Approximate values: calculated results with some random noise added.

System: interstitial zinc (Zn_i) diffusion in hexagonal boron nitride (P63/mmc, #194, q = +2); functional: approximate HSE06; migration barrier in the (0 0 1) plane: 0.55 eV.
The Gibbs energy of GB segregation that approximate r2SCAN assigns to Te-doped hcp-Co at 550 K is -0.3 eV.
For interstitial nitrogen (N_i) diffusion in garnet YAG (Ia-3d, #230, q = +3), approximate r2SCAN gives the migration energy (Em) for three-dimensional transport as 1.23 eV.
Our approximate r²SCAN+rVV10 with HSE06 band edges estimate of the φBn for an orthorhombic PtGe(101) contact on stannite Cu2CdSnTe4(101) (remark: this method failed a lab check: a barrier's change between two metals on one substrate) is about 0.38 eV.
In the approximate HSE06 description of H_i at the In0.5Al0.5P/In0.5Ga0.5P(001) heterointerface (1.55×10¹⁴ cm⁻²), the shift in band alignment of In0.5Al0.5P with respect to In0.5Ga0.5P is -0.02 eV.
For reference, the approximate r2SCAN migration energy (Em) for three-dimensional transport for H migration by the interstitial mechanism in Ni (Fm-3m, fcc) is 0.56 eV.
For Ga_Hf-Sc_Hf in monoclinic HZO (Pc, #7, ordered arrangement of the alloy atoms) (remark: Ga_Hf–Sc_Hf(-4) can rearrange into a lower defect; some electrons of Ga_Hf–Sc_Hf(-4) may be the host's own; the host may rearrange around Ga_Hf–Sc_Hf(-4); some electrons of Ga_Hf(-3) may be the host's own; the host may rearrange around Ga_Hf(-3)), approximate r2SCAN gives the binding energy of the complex for Ga_Hf[3-] + Sc_Hf[-] -> (Ga_Hf–Sc_Hf)[4-] (> 0 is attractive) as -0.3 eV.
Applied to V_In in monoclinic IGZO (P2/m, #10, ordered arrangement of the alloy atoms) (remark: the host may rearrange around v_In(0)), approximate HSE06 gives the charge-state transition level (0/2-) referenced to the VBM as about 1.9 eV.
The short answer is that the approximate r²SCAN+rVV10 with HSE06 band edges conduction band offset (top layer relative to the bottom layer) for the 2D heterostructure SnSe/PbI2 is 1.50 eV.
Evaluating the segregation energy normalized by the number of defects for a (20-21) grain boundary in ruthenium with carbon replacing the host atom at the more open site with approximate r²SCAN (VASP, on a learned potential's structure, cutoff ev: 450, mesh ang: 32, semicore: True) gives about 1.18 eV.
The table lists the approximate r²SCAN (VASP, relaxed) segregation energy E_seg from the bulk for the As-on-Si defect in atomic layer 4 (site 4, next to 4 Si atoms) of the Si/amorphous Ti0.50Si0.50 junction, sample 14 as about -0.65 eV.
The approximate r²SCAN with HSE06 band edges prediction for the φBp of the C49-TiSi2/Si(100) interface, with segregated Ca (remark: this method failed its lab check) is 1.11 eV.
The entry for the 2D heterostructure CdI2/GaS records the approximate r²SCAN+rVV10 with HSE06 band edges conduction band offset (top layer relative to the bottom layer) as about -0.27 eV.
We consider an amorphous Ti0.50Ge0.50 contact on Ge (sample 1) with B in place of the Ge atom at site 8 in the film (adjacent to 5 Ti and 2 Ge), for which the approximate r²SCAN (VASP, relaxed) segregation energy E_seg from the bulk is -0.65 eV.
With exchange and correlation described by approximate r2SCAN, the migration energy (Em) for three-dimensional transport for interstitial antimony (Sb_i) diffusion in zinc-blende ZnS (F-43m, #216, q = -1) (remark: In r2SCAN a form with the displaced host atom further from the guest, or the host further rearranged, lies up to 0.2 eV below the lowest compact form) is about 0.7 eV.
